A fitted model's guesses for possibly hypothetical materials (not simulated directly)

We ran ML-DFT-r2SCAN on CrIr₅Zn₄ (P4/mmm) and found that its Drude plasma frequency is 5.10 eV. When Lu₃Mn (Pnma) is calculated with ML-DFT-r2SCAN, the Drude plasma frequency is 1.48 eV. When Sc5InAl2 (I4/mcm) is calculated with ML-DFT-r2SCAN, the Drude plasma frequency is 1.79 eV. When Mg₂ScCoIr₄ (P4/mmm) is calculated with ML-DFT-r2SCAN, the Drude plasma frequency is 5.04 eV. When La3In2Sb (P-3m1) is calculated with ML-DFT-r2SCAN, the Drude plasma frequency is 2.59 eV. We ran ML-DFT-r2SCAN on Sr4La3YMg6 (I4mm) and found that its Drude plasma frequency is 2.13 eV. When NbNi₄Cu₅ (P-1) is calculated with ML-DFT-r2SCAN, the Drude plasma frequency is 3.30 eV. When Ta2Al3NiIr2Pt2 (R3m) is calculated with ML-DFT-r2SCAN, the Drude plasma frequency is 3.04 eV. We ran ML-DFT-r2SCAN on Na₂Ni₃Ge₄ (P6/mmm) and found that its Drude plasma frequency is 4.01 eV. We ran ML-DFT-r2SCAN on Ba2Pd4Sb3P (P-4m2) and found that its Drude plasma frequency is 3.82 eV. When CaYInAl (F-43m) is calculated with ML-DFT-r2SCAN, the Drude plasma frequency is 4.89 eV. When Cr₂Zn₂Al₇ (C2/m) is calculated with ML-DFT-r2SCAN, the Drude plasma frequency is 2.90 eV. When MnAl₄Cu₄Ir (Cmcm) is calculated with ML-DFT-r2SCAN, the Drude plasma frequency is 3.81 eV. We ran ML-DFT-r2SCAN on ZrMoGe (P4/nmm) and found that its Drude plasma frequency is 3.76 eV. When Mn₃Ni₄Ga (I4/mmm) is calculated with ML-DFT-r2SCAN, the Drude plasma frequency is 5.51 eV. When Y₂IrAg (Fm-3m) is calculated with ML-DFT-r2SCAN, the Drude plasma frequency is 5.25 eV. We ran ML-DFT-r2SCAN on LaCoAu (P21/c) and found that its Drude plasma frequency is 1.83 eV. We ran ML-DFT-r2SCAN on Ba2La6Al9Sn7 (P3) and found that its Drude plasma frequency is 2.02 eV. When ScV3Ru4 (C2) is calculated with ML-DFT-r2SCAN, the Drude plasma frequency is 2.91 eV. We ran ML-r2SCAN+rVV10 on NiMg₃As₄ (R-3m) and found that its Drude plasma frequency is 4.15 eV. We ran ML-r2SCAN+rVV10 on Bi₂AsO (R-3m) and found that its Drude plasma frequency is 6.08 eV. When La₁₀Al₃P₃ (P-62m) is calculated with ML-DFT-r2SCAN, the Drude plasma frequency is 1.66 eV. We ran ML-DFT-r2SCAN on YPt₇Sn₂ (I4/mmm) and found that its Drude plasma frequency is 4.09 eV. We ran ML-DFT-r2SCAN on PdReO₄ (Cmmm) and found that its Drude plasma frequency is 2.41 eV.